Surrogate-model predictions for materials that may not exist (not calculations):

* amorphous Na11Se39Si29Te21: ML-r2SCAN+rVV10 (remark: a learned potential made the glass) density (d) 3.73 g/cm3
* amorphous Lu68W17Sb15 oxide: ML-r2SCAN+rVV10 (remark: a learned potential made the glass) density (d) 8.17 g/cm3
* amorphous Si0.59Ga0.22Mg0.19O1.7: ML-r2SCAN+rVV10 (remark: a learned potential made the glass) density (d) 2.95 g/cm3
* amorphous Hf0.74Al0.17Sc0.09OxNy (N/(N+O) = 0.35): ML-r2SCAN+rVV10 (remark: a learned potential made the glass) density (d) 8.57 g/cm3